According to ML-DFT-HSE06, W2Si3O12 (P321, no. 150) has an optical dielectric constant of 3.3.